Formula & Theory & Remark & Ideal work of separation [J/m²] \\
\hline
ZnSeO3(H2O) homobilayer & ML-r2SCAN+rVV10 & this method failed a lab check & 0.267 \\
Ge2PHf2 homobilayer & ML-r2SCAN+rVV10 & this method failed a lab check & 0.419 \\
two-layer TaSe2 (bulk space group 160) & ML-r2SCAN+rVV10 & this method failed a lab check & 0.359 \\
Sb3Se4 homobilayer & ML-r2SCAN+rVV10 & this method failed a lab check & 0.335 \\
SiPSe homobilayer & ML-r2SCAN+rVV10 & this method failed a lab check & 0.252 \\
Bi2Se3 homobilayer & ML-r2SCAN+rVV10 & this method failed a lab check & 0.287 \\
Mg2Al2Te5 homobilayer & ML-r2SCAN+rVV10 & this method failed a lab check & 0.227 \\
bilayer YI3 & ML-r2SCAN+rVV10 & this method failed a lab check & 0.171 \\